# Approximate values from a learned model for real and hypothetical materials (not calculations)

According to ML-r2SCAN+rVV10, the TaRu(101)/AlInN2(010) [wurtzite (10-10)] interface (remark: this method failed a lab check) has a work of separation of 3.3 J m-2.
At the ML-r2SCAN+rVV10 level, the LaZn5(0001)/BeTe(110) interface (remark: this method failed a lab check) shows a work of separation of 0.9 J m-2.
At the ML-r2SCAN+rVV10 level, the NbAs(001)/CuInS2(101) interface (remark: this method failed a lab check) shows a work of separation of 2.8 J m-2.
At the ML-r2SCAN+rVV10 level, the SiS2(010)/ScPdSb(100) interface (remark: this method failed a lab check) shows a work of separation of 0.5 J m-2.
According to ML-r2SCAN+rVV10, the NdScO3(101)/Ba2ZnN2(001) interface (remark: this method failed a lab check) has a work of separation of 1.9 J m-2.
At the ML-r2SCAN+rVV10 level, the Ru(0001)/Bi2O2Te(103) interface (remark: this method failed a lab check) shows a work of separation of 2.1 J m-2.
At the ML-r2SCAN+rVV10 level, Im-3m Ta(100) on Fm-3m NaCl(100) (remark: this method failed a lab check) shows a work of separation of 0.5 J m-2.
According to ML-r2SCAN+rVV10, the Li2O(111)/CuAl2(110) interface (remark: this method failed a lab check) has a work of separation of 0.9 J m-2.